Rough figures, taken from calculations and perturbed at random

approximate HSE06 gives Sr replacing a Hf atom beside a Sr atom occupying a Hf site in polar orthorhombic HfO2 a binding energy (attraction positive) for Sr_Hf(-2) + Sr_Hf(-2) → Sr_Hf–Sr_Hf(-4) of -0.16 eV.